Compound  Space group  Functional  Result
Sc3Mg7N2  P63/mmc  ML-DFT-r2SCAN  magnetic moment per atom 0.000 μ_B/atom
YPd2Cu6Pt4  Immm  ML-DFT-r2SCAN  cohesive energy (E_coh) 4.87 eV/atom
Ba10Zn2Cu3Ge3N5  P21/m  ML-r2SCAN+rVV10  maximum ρλ over the transport axes 423 ×10⁻¹⁶ Ω m²
La4Mg3Zn3Ga2  P42/mmc  ML-DFT-r2SCAN  stiffness matrix element C44 36.8 GPa